Rough figures, taken from calculations and perturbed at random

When B on Si's site next to a vacancy of Si in 4H-SiC [P63mc] is calculated with approximate HSE06 (remark: B_Si–v_Si can rearrange into a lower defect; v_Si can rearrange into a lower defect), the association energy ((B_Si–Va_Si)⁻³ from B_Si⁻¹ + Va_Si⁻², positive = bound) is -0.43 eV.